# Approximate values from a learned model for known or invented materials

At the ML-HSE level, (NH4)2MoSe4 in Imm2 shows a predicted bandgap energy of 1.37 eV.